Compound & Space group & Theory & Result \\
\hline
C16H8F4N2 & C2/c & ML-r2SCAN+rVV10 & mh* 5.9 m_e \\
Cd₉CuO₁₀ & C2/m, No. 12 & ML-r²SCAN & mh* 2.09 m_e \\
Cs₂Np₂S₆U & C2/m, No. 12 & ML-r2SCAN+rVV10 & mh* 5.0 m_e \\
ytterbium vanadate & I4₁/amd, No. 141 & ML-r²SCAN & mh* 9.1 m_e \\
AsBaNa₃Sb₂Sr₂ & Amm2, No. 38 & ML-r2SCAN+rVV10 & mh* 0.47 m_e \\
Cl₆Cs₂LaRb & Pmn2₁, No. 31 & ML-r2SCAN+rVV10 & mh* 9.0 m_e \\
NaKPoSe4 & Cm & ML-r2SCAN+rVV10 & mh* 0.71 m_e \\
zirconium dicarbonate & C2/c, No. 15 & ML-r2SCAN+rVV10 & mh* 3.01 m_e \\
RbKMgBr4 & P21/m & ML-r2SCAN+rVV10 & mh* 1.64 m_e \\
SrCaMnAlO5 & C2 & ML-r2SCAN+U & mh* 2.47 m_e \\
NaO₂Sm & R3̄m, No. 166 & ML-r²SCAN & mh* 2.74 m_e \\
AlKO₄Pt & Imma, No. 74 & ML-r²SCAN & mh* 2.19 m_e \\
Br₆Cs₂Po & I4/m, No. 87 & ML-r2SCAN+rVV10 & mh* 2.14 m_e \\
Br₆K₂Np & P3̄1m, No. 162 & ML-r2SCAN+rVV10 & mh* 12.6 m_e \\
F₆PdSr & Fm3̄m, No. 225 & ML-r²SCAN & mh* 6.1 m_e \\
Ca₆Co₃O₂₂Ta₃Y₂ & Cc, No. 9 & ML-r2SCAN+U & mh* 4.6 m_e \\
MgGe₂₀H₂₄C₉N₈O₁₁ & P1̄, No. 2 & ML-r2SCAN+rVV10 & mh* 3.3 m_e \\
Li₂O₃Ta & Pc, No. 7 & ML-r²SCAN & mh* 1.40 m_e \\
B₂Ca₃Cd₃O₁₂Si & P1, No. 1 & ML-r2SCAN+rVV10, averaged at 300 K & avg. mh* 7.8 m_e \\
strontium pyrosulfate & P1̄, No. 2 & ML-r²SCAN & mh* 21.1 m_e \\
Mg8Sc7MnAl7S30 & R-3m & ML-r²SCAN & mh* 6.5 m_e \\
Cs5AsP4S12 & P42/m & ML-r2SCAN+rVV10 & mh* 3.11 m_e \\
Cu₃HfO₁₁Ta₃ & P2, No. 3 & ML-r2SCAN+U & mh* 7.8 m_e \\
Cs₃Cu₂Se₄Tl & Cc, No. 9 & ML-r2SCAN+rVV10 & mh* 3.7 m_e \\